Rough figures, taken from calculations and perturbed at random

1. zircon-type HfSiO4, Ti_Hf substitution next to an extra, interstitial H atom: approximate HSE06 binding energy (positive if they attract) (Ti_Hf(-1) + H_i(-1) → Ti_Hf–H_i(-2)) -0.42 eV
2. α-quartz SiO2, Zr on Si's site next to Zr on Si's site: approximate HSE06 binding energy (positive if they attract) (Fermi level at mid-gap) 0.04 eV
3. β-Ga2O3 in C2/m, Ca substituting for Ga next to the Zn-on-Ga substitution: approximate HSE06 energy released by the reaction Ca_Ga(-1) + Zn_Ga(-1) → Ca_Ga–Zn_Ga(-2) -0.54 eV
4. wurtzite GaN in P63mc, B on the Ga site paired with Fe replacing a Ga atom: approximate HSE06 energy released by the reaction B_Ga(0) + Fe_Ga(0) → B_Ga–Fe_Ga(0) 0.49 eV
5. zinc-blende GaAs, As on Ga's site next to As on Ga's site: approximate HSE06 (remark: the host may rearrange around As_Ga–As_Ga(0)) neutral binding energy 0.14 eV
6. InGaZnO4 in P2/m, complex of N substituting for O and a Ga vacancy, an ordered alloy: approximate HSE06 (remark: the host may rearrange around N_O–v_Ga(0); the host may rearrange around v_Ga(0); v_Ga can rearrange into a lower defect) energy released by the reaction N_O(0) + v_Ga(0) → N_O–v_Ga(0) 3.65 eV
7. monoclinic ZrO2 in P21/c, F on O's site next to Mg on Zr's site: approximate HSE06 complex binding energy with E_F at the conduction band's bottom 0.71 eV
8. monoclinic HfO2, first-neighbour pair formed by In on the Hf sublattice and the H interstitial: approximate HSE06 energy released by the reaction In_Hf(0) + H_i(+1) → In_Hf–H_i(+1) -0.04 eV